# Surrogate-model predictions

| Compound | Space group | Functional | Result |
|---|---|---|---|
| ordered Ag2MgSiTe1.75Se2S0.25 | P1, #1 | ML-r²SCAN | optical dielectric constant calculated with r2SCAN 6.9 |
| Ca4Sn3IrO12 | P21, #4 | ML-r²SCAN | clamped-ion dielectric permittivity ε(∞) 4.8 |